Surrogate-model predictions for materials that may not exist (not calculations).

With ML-r2SCAN+rVV10, we obtain for TlNpI6 in I4mm a hole effective mass of 1.43 m₀. Calculations on the lithium praseodymium iron oxide LiPr₂FeO₆ in R3̄, rhombohedral with ML-r2SCAN+U yield a hole effective mass of 2.30 m₀. Calculations on CsNdTe2 in R-3m with ML-r2SCAN+rVV10 yield a hole effective mass of 0.57 m₀. Calculations on the cesium titanium telluride Cs₂TiTe₃ in Cmcm, orthorhombic with ML-r2SCAN+rVV10 yield a hole effective mass of 0.54 m₀. Calculations on MgSiN₂ in I4̄2d, tetragonal with ML-r²SCAN yield a hole effective mass of 1.52 m₀. Calculations on the magnesium scandium gallium sulfide MgScGaS₄ in Pnma, orthorhombic with ML-r2SCAN+rVV10 yield a hole effective mass of 1.01 m₀. With ML-r²SCAN, we obtain for CaZn(CO3)2 in R-3 a hole effective mass of 3.3 m₀. With ML-r²SCAN, we obtain for Nd2VCr3Cu2O16 in P-1 a hole effective mass of 13.1 m₀. With ML-r2SCAN+U, we obtain for NiFe₃O₅F in C2, monoclinic a hole effective mass of 2.30 m₀. Calculations on K₂Co(TeO₃)₂ in C2/m, monoclinic with ML-r2SCAN+U yield a hole effective mass of 9.7 m₀. With ML-r2SCAN+rVV10, we obtain for In₁₀Ga₄Te₇Pd₇Se₄₂ in P1̄, triclinic a hole effective mass of 2.92 m₀. Calculations on Cd₃GeBr₈ in R3̄m, rhombohedral with ML-r2SCAN+rVV10 yield a hole effective mass of 1.96 m₀. Calculations on the strontium protactinium nitride SrPa₂N₄ in Cmcm, orthorhombic with ML-HSE06 with spin-orbit coupling where it matters, averaged at 300 K, over all directions yield an average hole effective mass (HSE06) of 1.24 m₀. With ML-r2SCAN+rVV10, we obtain for K₂HfSiTe₄ in P3m1, trigonal a hole effective mass of 0.67 m₀. Calculations on Ra3CaNi2H8 in Cmm2 with ML-r²SCAN yield a hole effective mass of 2.79 m₀. With ML-r²SCAN, we obtain for the potassium silver lead oxide K₃AgPb₂O₆ in C2/m, monoclinic a hole effective mass of 4.0 m₀. With ML-r2SCAN+rVV10, we obtain for Cu₂MgSiTe₄ in Pnma, orthorhombic a hole effective mass of 0.63 m₀. Calculations on C₁₆H₁₂N₂In₃ in P1̄, triclinic with ML-r2SCAN+rVV10 yield a hole effective mass of 3.5 m₀. With ML-r²SCAN, we obtain for CaSr(SO4)2 in P-3m1 a hole effective mass of 3.19 m₀. Calculations on the barium magnesium sulfide BaMgS₂ in Fdd2, orthorhombic with ML-r²SCAN yield a hole effective mass of 1.83 m₀. With ML-r2SCAN+rVV10, we obtain for Sr₂MnO₂IBr in I4mm, tetragonal a hole effective mass of 3.15 m₀. With an ML model of a calculation of effective masses (r2SCAN on HSE06's structure, without spin-orbit coupling), we obtain for the strontium terbium oxide SrTb₂O₄ in Pnma, orthorhombic a mean hole effective mass mh* of 3.15 m₀. Calculations on B₁₃H₁₀N₂Se₂ in P3̄m1, trigonal with ML-r2SCAN+rVV10 yield a hole effective mass of 3.3 m₀. Calculations on Cs3Th2O5F2 in Cmcm with ML-r2SCAN+U yield a hole effective mass of 2.73 m₀. Calculations on Sc₂SiSe₅ in C2/m, monoclinic with ML-r2SCAN+rVV10 yield a hole effective mass of 0.91 m₀. With ML-r²SCAN, we obtain for the yttrium thulium sulfide YTmS₃ in P2₁/m, monoclinic a hole effective mass of 0.80 m₀. With ML-r2SCAN+rVV10, we obtain for the cesium palladium chloride CsPdCl₃ in C2/m, monoclinic a hole effective mass of 8.1 m₀. With ML-r²SCAN, we obtain for the lanthanum zinc molybdenum oxide La₆Zn₂Mo₄O₂₃ in P2₁/c, monoclinic a hole effective mass of 6.3 m₀. With ML-r2SCAN+rVV10, we obtain for the potassium gallium selenide KGaSe₂ in I4/mcm, tetragonal a hole effective mass of 1.02 m₀. Calculations on C₇H₅BrO₃ in P1̄, triclinic with ML-r2SCAN+rVV10, without spin-orbit coupling, averaged at 300 K, over all directions yield a mean hole effective mass mh* of 5.1 m₀. Calculations on AgGa3As2S2 in P-4m2 with ML-r2SCAN+rVV10 yield a hole effective mass of 0.64 m₀. With ML-r2SCAN+U+rVV10, we obtain for the francium potassium chromium chloride Fr₂KCrCl₆ in Fm3̄m, cubic a hole effective mass of 5.3 m₀.